Task: estimate the ML-r2SCAN+rVV10 result for GeS (germanium monosulfide) in I4/m, #87.
Answer: m<sub>h</sub> 0.79 m0

Q: What does ML-DFT (r2SCAN) give for TmNb<sub>3</sub>GeMoS<sub>10</sub> in Pm, #6?
A: The m<sub>h</sub> is 1.30 m0.

Q: What does ML-r2SCAN+rVV10 give for Sb<sub>3</sub>AsS<sub>3</sub> in Cm, #8?
A: The m<sub>h</sub> is 0.255 m0.

Q: What does ML-DFT (r2SCAN) give for NaTl<sub>3</sub>W<sub>2</sub>O<sub>8</sub> in P-3m1, #164?
A: The m<sub>h</sub> is 1.76 m0.